Approximate values from a learned model for materials that may not exist (not simulated directly).

| Formula | Space group | System | Method | Remark | min(ET − EV, EC − ET) for the deepest defect level [eV] |
|---|---|---|---|---|---|
| BeCu2GeS4 | I-42m | H interstitial | ML-r²SCAN+rVV10, against HSE06's band edges | - | 0.57 |
| lanthanum tantalate | P-1 | interstitial Ta | ML-r²SCAN, against HSE06's band edges | - | 1.95 |
| ordered GeSe0.5S0.5 | Pmc2_1 | Se-site As | ML-r²SCAN+rVV10, against HSE06's band edges | - | 0.242 |
| LiNaSe | Pnma | Se-site As | ML-r²SCAN+rVV10, against HSE06's band edges | - | 1.49 |
| zinc silicate phase II | - | Si-site N | ML-r²SCAN, against HSE06's band edges | - | 1.92 |
| GeNa2O2S | Cmc2_1 | Pt interstitial | ML-r²SCAN+rVV10, against HSE06's band edges | - | 1.55 |
| AsP3Ru | P1 | H interstitial | ML-r²SCAN+rVV10, against HSE06's band edges | - | 0.50 |
| CdCu2S2Se2Sn | C2 | H interstitial | ML-r²SCAN, against HSE06's band edges | - | 0.150 |
| germanium phosphide | C2/m | H interstitial | ML-r²SCAN+rVV10, against HSE06's band edges | - | 0.311 |
| chalcopyrite BeGeN2 | - | N-site C | ML-r²SCAN, against HSE06's band edges | - | 1.60 |
| magnesium metastannate | R-3 | O-site As | ML-r²SCAN, against HSE06's band edges | - | 1.86 |
| HfO8Th3 | P2_1/c | Li interstitial | ML-r²SCAN, against HSE06's band edges | - | 0.65 |
| CdO3Zn2 | Cmc2_1 | Zn-site Nd | ML-r²SCAN+rVV10, against HSE06's band edges | 4f levels left out | 0.164 |
| Sn4TeSe3 | P213 | interstitial H | ML-r²SCAN+rVV10, against HSE06's band edges | - | 0.445 |
| calcium zinc oxysulfide | P6_3mc | S-site P | ML-r²SCAN, against HSE06's band edges | - | 1.32 |
| MgP2Sn | I-42d | Cu interstitial | ML-r²SCAN, against HSE06's band edges | - | 0.314 |
| scandium sesquisulfide | Fddd | Sc-site vanadium | ML-r²SCAN, against HSE06's band edges | - | 0.64 |
| I4Mo2S3Te | P1 | H interstitial | ML-r²SCAN+rVV10, against HSE06's band edges | - | 0.89 |
| AsBa2N3 | Cmc2_1 | Mg interstitial | ML-r²SCAN, against HSE06's band edges | - | 0.88 |
| tantala | P2_1/m | Ta-site Ti | ML-r²SCAN+rVV10, against HSE06's band edges | - | 1.07 |
| lead(II) sulfide | Fm-3m | In interstitial | ML-r²SCAN+rVV10, against HSE06's band edges | - | 0.187 |
| Ag3P4S12Tl5 | C2/c | Ag-site Pd | ML-r²SCAN+rVV10, against HSE06's band edges | - | 1.09 |
| AlGaMgO4 | P4_122 | Mg-site Zn | ML-r²SCAN, against HSE06's band edges | - | 0.83 |
| zinc molybdate | P2/c | Si interstitial | ML-r²SCAN, against HSE06's band edges | - | 0.87 |
| BeCAsP | Cc | Ga on As's site | ML-r²SCAN, against HSE06's band edges | - | 0.54 |
| C2N2Te | Cmce | P on Te's site | ML-r²SCAN+rVV10, against HSE06's band edges | - | 1.57 |
| CuGaTe4Zn2 | I-42m | Ga-site Hg | ML-r²SCAN, against HSE06's band edges | - | 0.174 |
| BeInAlSiP4 | I-4 | interstitial B | ML-r²SCAN, against HSE06's band edges | - | 0.98 |
| As23B24Sb | P31m | H interstitial | ML-r²SCAN+rVV10, against HSE06's band edges | - | 0.55 |
| Al5As3S3 | I2_12_12_1 | As-site Ge | ML-r²SCAN+rVV10, against HSE06's band edges | - | 0.94 |
| bismuth(III) sulfide | P6_3mc | N interstitial | ML-r²SCAN+rVV10, against HSE06's band edges | - | 0.68 |